In place of calculations or measurements, all entries below give a machine-learned model's estimate of what the named method would yield. Some random noise has been added.

For La on Si's site next to Ta on Si's site in diamond cubic Si (Fd-3m), the association energy for neutral defects (positive = bound) at the ML-predicted HSE06 level of theory is 4.3 eV.
Our ML-predicted r²SCAN estimate of the interface segregation energy (lowest-energy interface site minus semiconductor bulk site) for Al on the Ge sublattice sitting between the Mo$_{3}$Si (A15) film and the Ge(100) surface (remark: an idealized interface) is -1.25 eV.
The binding energy (neutral defects, positive = bound) obtained with ML-predicted HSE06 for an O vacancy defect adjacent to substitutional Hf on the Sn site in rutile tin dioxide (P42/mnm, tetragonal) is about 0.0 eV.
With ML-predicted r²SCAN, the interfacial work of separation for Cr(110) deposited over an amount of F equivalent to 0.62 ML on Ta$_{2}$C(0001) (anti-CdI2 structure) (remark: not checked against measurements) is 1.2 J/m².
In the case of an extra Co atom between lattice sites bound to a vacant site bordered by one Ge in substitutional positions in silicon-I (remark: all defects neutral), the interstitial-to-cluster binding energy from ML-predicted HSE06 is 4.2 eV.
The ML-predicted HSE06 binding energy Eb (neutral defects, > 0 is attractive) for bromine at a substitutional site complexed with a ruthenium interstitial defect (Br_Si–Ru_i) in Si-I is 1.8 eV.
In the case of Ba on Al's site next to interstitial O in wurtzite AlN (P63mc), the binding energy for neutral defects (positive means attraction) from ML-predicted HSE06 is about 1.2 eV.
The ML-predicted HSE06 number for the complex binding energy (neutral defects, energy cost of separating the pair) of P on Si's site next to interstitial Cr in diamond cubic Si (Fd-3m) is 0.42 eV.
For the association energy (energy released on pairing, with all species neutral) of the O adatom adjacent to an extra Mn atom on the monolayer in 1L-MoTe$_{2}$, ML-predicted HSE06 yields 0.7 eV.
